Neural-network predictions for real and hypothetical materials (not first-principles results):

We ran ML-r²SCAN on Ba₂YSbO₆ (I4/m) and found that its mean electron effective mass is 0.47 electron masses.
When the (0001) surface of Sc₂AgC (R3̄m) is calculated with ML-r²SCAN, the work function is 3.52 eV.
We ran an ML model of the study of a defect (r2SCAN, against HSE06's band edges) on the Ag interstitial in C₉H₇NaO₇ (P1̄) (remark: further charges may be stable) and found that its defect's formation energy in mid-gap, under the growth that favours it is 1.55 eV.
When TiSbONSe₂ (P2₁) is calculated with ML-HSE06, on the structure from r2SCAN+rVV10, the electronic permittivity in HSE06 is 9.6.
When amorphous Zr₀.₄₉Bi₀.₃₈Nb₀.₁₃O₁.₈₈ is calculated with ML-r2SCAN+rVV10 (remark: a learned potential made the glass), the formation energy is -2.76 eV/atom.
When the (111̄) surface of Sr₆Bi₂Se₃ (C2/m) is calculated with ML-r2SCAN+D4, the ionization potential is 3.25 eV.
When Zr₆Al₂Si (P3̄m1) is calculated with ML-r²SCAN, the resistivity at 300 K is 83 μΩ cm.
When Cd₇Ga₃₂SnN₃₂O₈ (Imm2) is calculated with ML-r2SCAN+rVV10, the predicted band gap is 0.08 eV.
When the (112̄0) surface of NdMoN₃ (R3̄c) is calculated with ML-r²SCAN, the work function is 4.74 eV.
We ran an ML model of a dielectric-dependent hybrid with spin–orbit coupling on β-Al1.5Ga0.5O3/β-Al1.25Ga0.75O3 on β-Al1.25In0.5Ga0.25O3(−201) (remark: this method failed a lab check) and found that its hole barrier from the first layer into the second is -0.09 eV.
We ran ML-r2SCAN+rVV10 on the (010) surface of V₄Si₄Te₃Se₉ (Pmc2₁) and found that its surface energy is 0.21 J/m².
We ran ML-HSE06 on a learned potential's paths on O migration by the vacancy mechanism in SrLaMgSbO6 (Pc) (charge: -2, path: the easiest) and found that its migration barrier is 0.64 eV.
We ran ML-r2SCAN+rVV10 with HSE06 band edges on the trigonal MgI₂(0001)/tetragonal NiF₂(100) heterojunction and found that its valence offset (film less substrate) is 2.66 eV.
When the interface of LaGa₀.₇₅Sc₀.₂₅O₃ with AgNbO₃, strained to K₀.₅Na₀.₅Nb₀.₅Sb₀.₅O₃ (001) is calculated with an ML model of a dielectric-dependent hybrid with spin–orbit coupling (remark: this method failed a lab check), the electron barrier from the first layer into the second is -3.40 eV.
When Y₆MnAs₂ (P6̄2m) is calculated with ML-GGA-PBEsol, the predicted band gap is 0.00 eV.
We ran ML-r²SCAN on ZrVAu (Amm2) and found that its formation energy is -0.32 eV per atom.